According to ML-r2SCAN with hybrid band edges, the interface between a-B₂Ca₂O₅ and Si (remark: a learned potential made the glass; this method failed a lab check) has an electron barrier of 2.16 eV.
At the ML-r2SCAN+rVV10 with HSE06 band edges level, the YPO₄(100) (zircon structure)–Fe(110) interface shows an electron barrier of 3.46 eV.